Estimates, from a fitted model

For each compound: ML-estimated band gap E_g [electron volts]; ML-estimated high-frequency dielectric constant
Sc1.8Fe0.2O3 | 3.61 4.11
SeGe0.82Pb0.18 | 0.93 16.6
Li₄Zn₀.₀₄Sn₀.₉₆S₃ | 2.52 5.4
Ga₀.₈B₀.₂As | 1.51 10.9
MoO₂Cl₂ | 2.82 4.13
Sr₀.₉₅Ba₀.₀₅La₂Se₄ | 2.17 7.4
BaErCuSe₃ | 1.99 6.4
Bi₀.₈₂Y₀.₁₈VO₄ | 2.66 5.3
Sb2S1.67Se1.33 | 1.41 13.4
AsPb₂PO₆ | 3.59 4.05
Si₀.₀₁Sn₀.₉₉Se₂ | 1.18 9.2
Rb₂MoPdCl₂F₁₀ | 2.34 2.49
Cu₂InAlS₄ (I4̄, tetragonal) | 2.27 5.9
Mg0.9Zn0.1S | 4.75 5.1
Sr0.92Pb0.08O | 4.29 3.85
Eu₂.₉₆Cd₀.₀₄Bi₄S₉ | 1.11 9.9
CeZn₀.₃Cd₂.₇P₃ | 0.78 12.7
CaGa₂SnSe₅ | 1.87 7.6
KNaMoO₄ | 4.56 2.77
La5As2S8.55Cl3O0.45 | 2.89 5.5
InDySe2.5S0.5 | 1.74 7.2
GaAs₀.₉N₀.₁ | 1.13 10.9
Yb0.2In0.8N | 1.36 7.2
In3AsSe3 (R3m) | 1.24 7.6
RbAlSe₂ (R3̄c, rhombohedral) | 3.51 3.85
Ge0.01Te0.01Pb0.99S0.99 | 0.47 17.8
NbMg₂P₃ | 1.17 11.0
MgGe₂(VO₅)₂ | 2.91 3.75
La₂Co₀.₉₈Ba₀.₀₂IrO₆ | 0.28 6.6
Bi₁.₆₇Sb₀.₃₃LuO₄I | 2.02 6.3
Ru₀.₉Pt₀.₁O₂ | 0.57 14.6
Sr₃In₂P₄ | 1.36 8.5